According to ML-DFT-r2SCAN, HfSiO4 with a crystalline Hf3AlN4 metal gate, interfacial oxygen 2 nm⁻² (remark: a learned potential made the glass; this method failed a lab check) has an EWF of 3.90 eV. According to ML-DFT-r2SCAN, Si3Bi on amorphous Al2O3 (remark: a learned potential made the glass; this method failed a lab check) has an EWF of 4.15 eV. At the ML-DFT-r2SCAN level, ZrO2 with a crystalline MoNbN2 metal gate (remark: a learned potential made the glass; this method failed a lab check) shows an EWF of 3.71 eV. At the ML-DFT-r2SCAN level, ZrO2 with a CuRh metal gate, interfacial oxygen 7 nm⁻² (remark: a learned potential made the glass; this method failed a lab check) shows an EWF of 5.70 eV. At the ML-DFT-r2SCAN level, HfO2 with a CaW metal gate (remark: a learned potential made the glass; this method failed a lab check) shows an EWF of 3.27 eV. At the ML-DFT-r2SCAN level, La3Rh on amorphous ZrO2 with 7 O/nm² between them (remark: a learned potential made the glass; this method failed a lab check) shows an EWF of 3.52 eV. According to ML-DFT-r2SCAN, Al2O3 with an IrY metal gate (remark: a learned potential made the glass; this method failed a lab check) has an EWF of 3.47 eV. At the ML-DFT-r2SCAN level, HfO2 with a CaBi metal gate (remark: a learned potential made the glass; this method failed a lab check) shows an EWF of 3.40 eV.